Rough figures, taken from calculations and perturbed at random

{"compound": "monoclinic HfO2", "space_group": "P21/c", "system": "C on O's site next to Ti on Hf's site", "method": "approximate DFT-HSE06", "binding energy (positive if they attract) (C_O(+4) + Ti_Hf(0) → C_O–Ti_Hf(+4)) [eV]": 0.92}
{"compound": "monoclinic ZrO2", "space_group": "P21/c", "system": "Cl on O's site next to Ta on Zr's site", "method": "approximate DFT-HSE06", "transition level above valence band (+2/+1) [eV]": 4.26}